Estimates, from a fitted model

For each compound: ML-estimated lattice thermal conductivity [W/(m K)]; ML-estimated linear thermal expansion coefficient [10⁻⁶ K⁻¹]; ML-estimated modulus of elasticity [GPa]; ML-estimated Debye characteristic temperature [kelvin]; ML-estimated shear modulus [GPa]
Ba2BiP2 (Immm) 1.30, 15.7, 55, 191, 21.4
CdN2Sn (I-42d) 25.9, 4.3, 134, 357, 52
EuMn2Bi2 2.85, 14.2, 53, 174, 21.5
SiBi5Te3Se3 0.412, 16.4, 47.0, 157, 18.5
ZnAl4Sb4S 8.5, 5.7, 73, 282, 28.9
MgZr(NiSb)2 3.48, 11.8, 139, 343, 55
TiFe0.665Co0.475Ni0.025As 8.2, 11.1, 212, 427, 80
In5SnTeAs3 3.91, 6.2, 58, 210, 23.3